# Output of a DFT surrogate for real and hypothetical materials (not calculations)

* a-Ga<sub>2</sub>Ge<sub>3</sub>Te<sub>5</sub>: ML-r2SCAN with HSE06's shift (remark: a learned potential made the glass; this method failed a lab check) estimated optical gap E<sub>opt</sub> from Tauc extrapolation 0.6 eV
* Mn solute in Ag at 700 K: ML-r2SCAN segregation free energy at grain boundaries (ΔF<sub>seg</sub>) 0.0 eV
* LiSc<sub>2</sub>Tl [Fm-3m], neutral vacant thallium site (Va<sub>Tl</sub>), under thallium-rich conditions: ML-r2SCAN defect formation energy 3.0 eV
* CoCl<sub>2</sub>·4H<sub>2</sub>O [P2<sub>1</sub>/c]: ML-r2SCAN+rVV10 estimated bandgap energy 2.1 eV